These calculated values have been blurred a little, so none is exact

| compound | space group | case | functional | remark | result |
|---|---|---|---|---|---|
| alpha-BeO | - | V_Be defect directly beside a single F atom replacing O | approximate HSE06 | - | reaction energy gain for F_O(-1) + v_Be(-2) → F_O–v_Be(-3) 0.01 eV |
| β-Si3N4 | - | Si at a site normally held by N immediately neighbouring the Hf-on-Si substitution | approximate HSE06 | - | binding energy at E_F = mid-gap 0.21 eV |
| monoclinic ZrO2 | - | C in place of one O atom paired with Cl in place of one O atom | approximate HSE06 | a level of C_O–Cl_O may be missing | transition level above valence band (-1/-2) 5.28 eV |
| diamond-cubic Ge | Fd-3m | Ga on Ge's site next to a vacancy of Ge | approximate HSE06 | - | charge-neutral pair binding energy 0.56 eV |
| 4H-SiC | P63mc | Mg_Si substitutional defect in the first coordination shell of a single Ga atom replacing Si | approximate HSE06 | - | binding energy (positive if they attract) (Ga_Si(-1) + Mg_Si(-2) → Ga_Si–Mg_Si(-3)) -1.18 eV |
| β-Ga2O3 | - | S_O-Ti_Ga pair | approximate HSE06 | - | +3/+1 thermodynamic level (from VBM) 1.73 eV |
| quartz-type GeO2 | - | empty O lattice site as a nearest neighbour of P at a site normally held by Ge | approximate HSE06 | P_Ge–v_O(+3) has rearranged away from the named sites; P_Ge–v_O(+3) may not be converged | binding energy (positive if they attract) (P_Ge(+1) + v_O(+2) → P_Ge–v_O(+3)) -0.65 eV |
| Al2O3 | - | interstitial Cl with charge -1, θ-phase | approximate r2SCAN | - | kinetic barrier to long-range diffusion (along [0 1 0]) 0.37 eV |
| wurtzite GaN | P63mc | Ge_Ga substitution paired with Sc substituting for Ga | approximate HSE06 | - | binding energy in the neutral charge state 0.07 eV |
| monoclinic HfO2 | - | C substituting for O next to Ta replacing a Hf atom | approximate HSE06 | - | pair binding energy at total charge -1 1.34 eV |
| zinc-blende GaP | - | single O atom replacing P paired with a vacancy left by a missing Ga atom at nearest-neighbour distance | approximate HSE06 | - | -1/-2 transition level relative to the CBM (downward) 1.72 eV |
| bixbyite In2O3 | Ia-3 | nearest-neighbour configuration of Hf on the In sublattice and an interstitial O atom | approximate HSE06 | - | binding energy of the -1 complex 1.41 eV |
| BN | F-43m | interstitial La diffusion, zinc-blende, charge +3 | approximate HSE06 | In r2SCAN a form with the displaced host atom further from the guest, or the host further rearranged, lies up to 1.0 eV below the lowest compact form | kinetic barrier to long-range diffusion (in all three dimensions) 4.1 eV |